ML estimates for possibly hypothetical materials (not simulated directly).

With ML-r2SCAN shifted to the HSE06 gap + spin-orbit coupling, we obtain for In3HgIBr10 (Imm2) a photon energy at which the direct absorption coefficient reaches 10 μm⁻¹ of 3.66 eV.